Output of a DFT surrogate for known or invented materials (not simulated directly).

When AlAu12Cu12Ge6Zn (space group I-4m2, tetragonal) is calculated with ML-r²SCAN, the color coordinate L* is 84.